| Crystal | Symmetry | Case | Theory | Remark | Result |
|---|---|---|---|---|---|
| BaHf7Ti14Co2Sn15 | Fm-3m | - | ML-r2SCAN | without LO-TO splitting | highest Γ-point phonon frequency 283 cm⁻¹ |
| Ir | P63/mmc | dilute Mn solute | ML-r2SCAN | - | enthalpy of solution from the pure element -0.92 eV |
| PbBiFeSnO6 | P6_3/mmc | - | ML-r²SCAN+U | - | hole effective mass mh* 1.88 m_0 |
| intermetallic SrCdGa | C2/m | (101) facet | ML-r2SCAN | - | E_vac − EF 2.81 eV |
| germanium monoxide | Cmce | (001) facet | ML-r²SCAN+rVV10 | - | ionisation energy 5.37 eV |
| Al0.0625Ga0.9375As0.125Sb0.875/InP interface, pseudomorphic on GaAs(001) | - | - | ML-HSE06 with spin–orbit coupling | this method failed a lab check | Ec(InP) - Ec(Al0.0625Ga0.9375As0.125Sb0.875) -0.30 eV |
| LiH4F5 | I4_1/a | V_{F} defect, defect formation energy minimized over growth conditions | ML-r²SCAN with HSE06 band edges | further charges may be stable | formation energy with the Fermi level at midgap 1.11 eV |
| amorphous As5Te70S25 | - | - | ML-r²SCAN+rVV10 | a learned potential made the glass | dens. 5.04 g/cm3 |
| CsPaO3 | Cmcm | (130) surface | ML-r²SCAN+rVV10 | - | specific surface energy 0.69 J/m2 |
| Fe5Cr(PO4)6 | R3 | - | ML-r²SCAN+U, with HSE06's ε∞ | - | static εr 10.3 |
| a-Al0.62La0.28Ta0.1O0.938N0.441 | - | - | ML-r²SCAN with HSE06's shift | a learned potential made the glass; this method failed a lab check | predicted Tauc-plot optical bandgap 4.08 eV |
| Pt(111) on an olivine-type Mg2SiO4(100) substrate | - | - | ML-r²SCAN+rVV10 with HSE06 band edges | - | Schottky barrier to the conduction band 4.32 eV |